Neural-network predictions (not calculations)

ML-r²SCAN run on Ba4PbTi2O10 [Cmce], at 300 K finished: lattice thermal conductivity κ_l in the absence of isotopic disorder = 1.35 W/(m K)